## V-Cu-In compound V2Cu9In in P4/mmm, No. 123
ML-DFT-r2SCAN results
longitudinal speed of sound: 5.03 km/s

## KTi18NbC4N6 in P2_1/m, No. 11
ML-DFT-r2SCAN results
longitudinal speed of sound: 6.83 km/s

## TiNiAs2P in Cmmm, No. 65
ML-DFT-r2SCAN results
longitudinal speed of sound: 6.00 km/s

## Sr2ZnGe2O7 in P-42_1m, No. 113
ML-DFT-r2SCAN results
longitudinal speed of sound: 5.40 km/s

## TiW3Si2 (titanium tungsten silicide) in P6_122, No. 178
ML-DFT-r2SCAN results
longitudinal speed of sound: 5.94 km/s

## Ni2ZnGe in Fm-3m
ML-DFT-r2SCAN results
longitudinal speed of sound: 5.09 km/s

## Ra7CaTi8Al16N32 in Cmcm, No. 63
ML-DFT-r2SCAN results
longitudinal speed of sound: 6.67 km/s

## AgZnPdF6 in C2/c
ML-DFT-r2SCAN results
longitudinal speed of sound: 3.65 km/s